Estimates, from a fitted model

# ML-estimated volume per atom [Å³/atom]; ML-estimated highest phonon frequency [cm⁻¹]; ML-estimated hardness [gigapascals]; ML-estimated enthalpy of formation [eV atom⁻¹]
NbZrAu = 19.0 229 4.38 -0.36
LiGdMo₂O₈ (lithium gadolinium molybdate) = 13.2 921 4.18 -2.53
La7Sb11I4 = 32 167 2.10 -1.22
NaMgH₄SeO₆F = 10.4 2684 1.81 -1.62
Zn5Nd8Mn4O21 = 12.8 636 6.5 -2.86
Ca₂Zn(VO₄)₂·2H₂O = 10.6 2051 4.47 -2.18
YVS3 = 19.1 380 3.87 -1.72
Y₅Ga₂Sb₆ = 28 202 3.43 -0.99
HfTe₂O₈ = 12.0 899 9.4 -1.81
MnSbS₂I = 25 322 1.09 -0.60
CaSiTeO₆ = 11.9 789 6.2 -2.44
Be0.04Cu0.96B2P2H6O12 = 9.4 3049 5.0 -1.85
LaGe3Fe4S12 = 20 418 3.09 -0.79
ScB₂Ir₂ = 13.2 750 11.4 -0.70
CuH₄NO₆ = 9.9 3304 1.07 -0.67
YAsRh = 18.5 238 6.1 -1.20